crystal; space group; system; functional; remark; result
rhombohedral LuNaSe₂; #166; 300 K; ML-r²SCAN+rVV10; -; phononic thermal diffusivity 2.5 mm²/s
rhombohedral H₂RhS₄Sc; #146; 300 K; ML-DFT (r2SCAN); -; median phonon lifetime (heat-carrying modes) 10 ps
monoclinic F₄MnZn; #14; -; ML-r²SCAN+U; -; volume dependence of the magnetic moment, ∂ln m/∂ln V 0.0
Th2Mo2O7; Fd-3m; -; ML-r²SCAN+U; -; vibrational Helmholtz energy A_vib at 200 K 47 meV per atom
pyrochlore Ce₂Hf₂O₇; -; -; ML-r²SCAN+U shifted to the HSE06 gap; -; photon energy hν at the 1 per micron onset of direct absorption 3.6 eV
hexagonal AgFe₅; #191; -; ML-DFT (r2SCAN); -; Fermi-level spin polarization -66 %
tetragonal magnesium germanium phosphide; #122; Sb_Ge; ML-hybrid DFT (HSE06); further charges may be stable; trap depth Ec − Et (0/−) 0.2 eV
Sr3La4Os2O14; P-4; -; ML-DFT (r2SCAN); -; Debye temperature θD from the average phonon frequency 558 K
VMoMnIr3Al2; R3m; -; ML-DFT (r2SCAN); -; cohesive energy of the solid 5.9 eV per atom
orthorhombic Ba₂O₁₁P₂Te₂(010) surface; #25; -; ML-DFT (r2SCAN); -; occupied surface-state level above the bulk VBM 0.26 eV
ZnPt2Sn; P4/mmm; -; ML-DFT (r2SCAN); -; A^U 0.8
monoclinic GeHgLi₂Se₃Te; #8; -; ML-r²SCAN+rVV10; -; vibrational Helmholtz energy A_vib at 1000 K -438 meV per atom
RbI2; I4/mmm; -; ML-r²SCAN+rVV10 shifted to the HSE06 gap; -; ideal solar cell efficiency η (thickness L = 0.5 μm, direct absorption) 16 %
triclinic AgBiO₆Sr₂(11̄0) surface; #2; from the bulk band edges; ML-DFT (r2SCAN); -; E_vac − E_CBM 4.8 eV
monoclinic Ga₂H₁₄Mo₄N₂Se₅; #15; -; ML-r²SCAN with spin–orbit coupling; -; CB spin splitting 0 meV
tetragonal FeNi₅P; #123; -; ML-DFT (r2SCAN); -; lowest volume plasmon energy Ep 19 eV
triclinic F₁₀MgNb; #2; -; ML-r²SCAN+rVV10 and r²SCAN; -; effective longitudinal optical phonon frequency 50 meV
Sc2MnNi9; P4/mmm; -; ML-DFT (r2SCAN); -; resistivity–mean free path product along the worst axis 19 ×10⁻¹⁶ Ω m²
La2MnGeO6; R-3; -; ML-r²SCAN shifted to the HSE06 gap; -; photon energy hν at the 10 per micron onset of direct absorption 4.9 eV
orthorhombic CaCl₅LiRb₂; #36; -; ML-r²SCAN+rVV10; -; density ρ 2.6 g/cm3
P6₃/mmc InSe(0001) with a Fm3̄m Ag(111) overlayer; -; -; ML-r²SCAN+rVV10; -; interface dipole (ID) 0.2 eV
triclinic Hf₃La₄O₁₂; #1; -; ML-DFT (r2SCAN); -; electronic polarisability 34 Å³ per formula unit
W(110) on WO3(001) (monoclinic tungsten trioxide structure); -; -; ML-r²SCAN+rVV10; this method failed a lab check; work of adhesion (limited to the metal's work of cohesion) 1.7 J/m2
orthorhombic Bi₂CuKS₄; #36; Tb_Bi, at the allowed chemical potentials that minimize its formation energy; ML-r²SCAN with HSE06 band edges; further charges may be stable; formation energy at the VBM for charge state +2 0.6 eV